Formula  Space group  Method  Bulk modulus K [GPa]
(C3H6O)(Br2)  C2/c  ML-r2SCAN+rVV10  11.6
Ca3MgFe4Ni8P3N  P4/mmm  ML-DFT (r2SCAN)  124